# Estimates from a network trained on simulations for materials that may not exist

Crystal & Symmetry & Case & Method & Electron effective mass [electron masses] \\
\hline
ordered RbNa0.5Li0.5PbBr4 & P-1 & - & ML-r²SCAN+rVV10 & 0.79 \\
Sr2La6HIO16 & P2_1/c & carriers: electrons & ML-HSE06 with spin-orbit coupling where it matters, over all directions & 1.50 \\
Zn2NiMn3O8 & C2/m & - & ML-r²SCAN+U & 0.98 \\
In2AuF6 & P21/c & - & ML-r²SCAN+U & 4.0 \\
C13H9CoNO5 & Imma & - & ML-r²SCAN+rVV10 & 6.2 \\
radium niobium oxide (RaNb2O6) & Fd-3m & - & ML-r²SCAN+U & 0.85 \\
KTl2V3F12 & R-3m & - & ML-r²SCAN+U & 8.5 \\
Ge2As2Se5 & P-3m1 & - & ML-r²SCAN & 0.203 \\